Approximate values from a learned model for known or invented materials.

* Mg3SiPN5 (Pna21), (210) surface: ML-r²SCAN+rVV10 E_vac − E_VBM 4.6 eV
* orthorhombic RaY2NiO5 (Immm), (110) face: ML-r2SCAN E_vac − E_VBM 3.6 eV
* Zr2TiO6 (Pbcn), (110) surface: ML-r2SCAN E_vac − E_VBM 6.9 eV
* Te3SO8 (P-1), (001) surface: ML-r²SCAN+rVV10 E_vac − E_VBM 6.7 eV
* Na2Fe3O6 (C2/m), (10-1) surface: ML-r²SCAN+U+rVV10 E_vac − E_VBM 4.9 eV
* orthorhombic InAlO2 (Ima2), (010) face: ML-r2SCAN E_vac − E_VBM 4.9 eV
* HfSiF8 (Cccm), (001) surface: ML-r²SCAN+U E_vac − E_VBM 10.3 eV
* cubic CrFe3Ni2O2F11 (P2_13), (110) face: ML-r²SCAN+U E_vac − E_VBM 6.4 eV
* rhombohedral CaBi2Te4 (R-3m), (0001) face: ML-r2SCAN E_vac − E_VBM 5.7 eV
* monoclinic ZnAl4Te7 (P2_1), (20-1) face: ML-r2SCAN E_vac − E_VBM 5.5 eV
* orthorhombic LiRhGeO4 (Immm), (001) face: ML-r2SCAN E_vac − E_VBM 5.3 eV
* Ca3Zr2O7 (I4/mmm), (112) surface: ML-r2SCAN E_vac − E_VBM 5.1 eV
* rhombohedral K2GeF4 (R-3), (10-10) face: ML-r2SCAN E_vac − E_VBM 5.2 eV
* triclinic InNbF8 (P1), (11-1) face: ML-r²SCAN+rVV10 E_vac − E_VBM 10.2 eV
* orthorhombic AgCrP2Se6 (Cmc2_1), (110) face: ML-r²SCAN+rVV10 E_vac − E_VBM 5.5 eV
* tetragonal Ca3SnO5 (P4/ncc), (101) face: ML-r²SCAN+rVV10 E_vac − E_VBM 5.1 eV
* cubic Na2WO3(RuO3) (P2_13), (100) face: ML-r2SCAN E_vac − E_VBM 4.6 eV
* Cs2La2TeAs2Se8 (P-1), (01-1) surface: ML-r2SCAN E_vac − E_VBM 4.8 eV
* PbNb3O6 (R-3), (10-11) surface: ML-r2SCAN E_vac − E_VBM 4.2 eV
* Sr6ScAl4IrO15 (Pc), (010) surface: ML-r2SCAN E_vac − E_VBM 4.0 eV
* hexagonal MgSe (P6_3mc), (11-20) face: ML-r²SCAN+rVV10 E_vac − E_VBM 6.5 eV
* orthorhombic AuMnSe2 (Cccm), (131) face: ML-r²SCAN+rVV10 E_vac − E_VBM 5.5 eV
* monoclinic KSrAsSe3 (P2_1/c), (001) face: ML-r²SCAN+rVV10 E_vac − E_VBM 4.6 eV
* orthorhombic Pb3Hf2S7 (Cmc2_1), (110) face: ML-r²SCAN+rVV10 E_vac − E_VBM 5.7 eV